amorphous Al2O3–ZrO2–Nb2O5 (36.2 mol% Al2O3, 46.2 mol% ZrO2, 17.7 mol% Nb2O5) / ML-r2SCAN with HSE06's shift (remark: a learned potential made the glass; this method failed a lab check) / estimated Tauc gap: 4.46 eV
amorphous ZnO–SnO2–SiO2–WO3 (40 mol% ZnO, 27 mol% SnO2, 18 mol% SiO2, 15 mol% WO3) / ML-r2SCAN with HSE06's shift (remark: a learned potential made the glass; this method failed a lab check) / estimated Tauc gap: 3.72 eV